Machine-learning estimates, not calculations

Task: estimate the estimated r2SCAN+rVV10 result for γ′-Cu$_{3}$Al(001) on top of wurtz-stannite AgCd$_{2}$GaS$_{4}$(010) (remark: this method failed a lab check: work of separation).
Answer: interfacial work of separation 1.16 J m⁻²

Task: estimate the estimated r2SCAN+rVV10 result for Al$_{3}$Sc(111) on top of LiCl(110) (remark: this method failed a lab check: a work of adhesion's change between two substrates).
Answer: interfacial work of separation 0.53 J m⁻²

Task: estimate the estimated r2SCAN+rVV10 result for I4/mcm V5Si3(110) on Pm-3m HfRu(110).
Answer: interfacial work of separation 4.25 J m⁻²

Q: What does estimated r2SCAN+rVV10 give for Y(0001) on MoSi2(101) (molybdenum disilicide structure) (remark: this method has passed no lab check, and failed one on pairs that react)?
A: The interfacial work of separation is 3.42 J m⁻².

Task: estimate the estimated r2SCAN+rVV10 result for tetragonal TiAl$_{3}$(001) on top of tetragonal CuMnAs(001).
Answer: interfacial work of separation 4.26 J m⁻²

Task: estimate the estimated r2SCAN+rVV10 result for monoclinic Pd$_{7}$Se$_{2}$(10-1) on top of hexagonal Ti(0001).
Answer: interfacial work of separation 4.61 J m⁻²

Q: What does estimated r2SCAN+rVV10 give for B2 TiTc(111) on top of cubic TaC(100)?
A: The interfacial work of separation is 3.6 J m⁻².

Task: estimate the estimated r2SCAN+rVV10 result for orthorhombic V$_{6}$Si$_{5}$(110) on top of cubic Si(110) (remark: this method failed a lab check: work of separation).
Answer: interfacial work of separation 3.13 J m⁻²

Q: What does estimated r2SCAN+rVV10 give for cubic BP(110) on top of rhombohedral BaTiO$_{3}$(11-20)?
A: The interfacial work of separation is 1.58 J m⁻².

Task: estimate the estimated r2SCAN+rVV10 result for Fm-3m Na2Se(110) on I-43m Li3NbO4(110).
Answer: interfacial work of separation 0.77 J m⁻²

Task: estimate the estimated r2SCAN+rVV10 result for orthorhombic PtSi(100) on top of hexagonal La$_{10}$Si$_{8}$O$_{3}$(10-10).
Answer: interfacial work of separation 2.62 J m⁻²

Task: estimate the estimated r2SCAN+rVV10 result for Fm-3m YH2(110) on I4/mmm WSi2(001).
Answer: interfacial work of separation 2.17 J m⁻²